## Al5Si3N (P63/mcm)
ML-r²SCAN results
resistivity at 300 K: 52 μΩ cm